Surrogate-model predictions

ML-predicted hybrid DFT (HSE06) gives interstitial vanadium diffusion in monoclinic hafnia (P21/c, no. 14) (q=+3) a migration barrier of 2.64 eV.

ML-predicted hybrid DFT (HSE06) predicts that a niobium-for-silicon substitution neighboring a phosphorus-for-silicon substitution in 4H-silicon carbide (P63mc, no. 186) has an association energy ((Nb_{Si}-P_{Si})⁰ formed from Nb_{Si}⁻ + P_{Si}⁺, energy cost of separating the pair) of 0.6 eV.

ML-hybrid DFT (HSE06) gives a silicon-for-oxygen substitution neighboring a titanium-for-zirconium substitution in monoclinic zirconium dioxide (remark: shallow levels aren't counted) a trap level Et − Ev (6+/4+) of 2.21 eV.

ML-estimated hybrid DFT (HSE06) gives a rhenium-for-molybdenum substitution neighboring an interstitial chlorine atom in molybdenite (molybdenum disulphide) (P63/mmc, no. 194) (remark: shallow levels aren't counted) a trap level Et − Ev (2+/+) of 0.35 eV.

estimated hybrid DFT (HSE06) predicts that an interstitial chlorine atom neighboring an interstitial cobalt atom in diamond cubic silicon (Fd-3m, no. 227) (remark: shallow levels aren't counted) has a trap level Et − Ev (2+/+) of 0.57 eV.

ML-predicted hybrid DFT (HSE06) gives a scandium-for-silicon substitution neighboring a zirconium-for-silicon substitution in quartz (silica) (P3221, no. 154) an association energy ((Sc_{Si}-Zr_{Si})⁰ formed from Sc_{Si}⁰ + Zr_{Si}⁰, energy cost of separating the pair) of 0.32 eV.